# Values estimated by a neural network (not calculations)

Within ML-DFT (r2SCAN), BiLa3S6 (P2_1/m, No. 11) is found to have a refr. index of 2.7. Tl4Gd4Cu4HfTiO20 (P-1) was studied in ML-HSE06, on the structure from r2SCAN+U, of the electrons alone, at long wavelengths, where its refr. index equals 2.2.